1. amorphous S₄Si₃Te₈₁Se₁₂: ML-r2SCAN+D3 (remark: a learned potential made the glass) estimated gap without tail states 0.93 eV
2. Zn₂CaF₆ (space group P-31m, No. 162), (11-21) slab, from the bulk band edges: ML-DFT (r2SCAN) ionization energy 8.56 eV
3. Hg₃Cd₄Zn₂O₉ (space group P312, No. 149): ML-HSE06+D3 formation energy -0.88 eV per atom
4. crystalline SrCo/a-ZrO₂ gate stack: ML-DFT (r2SCAN) (remark: a learned potential made the glass) unrelaxed work of separation 3.01 J/m²
5. amorphous Si83Al17 at 2.610 g/cm³: ML-r2SCAN+rVV10 (remark: a learned potential made the glass) formation energy 0.21 eV/atom
6. MnSbF₄ (space group I4₁/amd, No. 141): ML-r2SCAN+U and HSE06 static dielectric constant 31.3
7. Zn₄₇W₃₈Zr₁₅ glass (density 2.341 g/cm³): ML-r2SCAN+rVV10 (remark: a learned potential made the glass) Young's modulus 143 GPa
8. FeNb₄P (space group I422, No. 97): ML-DFT (r2SCAN) plasma frequency 2.30 eV